Approximate values from a learned model for materials that may not exist

## Fm-3m Au(110) on P63mc AlN(10-10), fit 2
ML-r2SCAN+rVV10 with HSE06 band edges results
remark: this method failed a lab check
electron barrier: 3.39 eV

## In0.25Al0.25Ga0.5As/Hg0.1875Mg0.8125S0.75Te0.25 interface, coherently strained to (001)-oriented InP
ML-HSE06 + SOC results
remark: this method failed a lab check
hole barrier from the first layer into the second: 0.98 eV

## film of Fe3Sn on a-HfO2, interfacial oxygen 7 nm⁻²
ML-r2SCAN results
remark: a learned potential made the glass; this method failed a lab check
effective work function: 4.93 eV

## Ni3Sn4–F-terminated diamond(110) interface
ML-r2SCAN results
interface energy: -3.91 J/m²